These calculated values have been blurred a little, so none is exact

Compound  System  Theory  (2-/-) charge transition level above the VBM [eV]
baddeleyite-type hafnium dioxide  (Ba(Hf) + Ta(Hf)) complex  approximate HSE06 hybrid DFT  5.52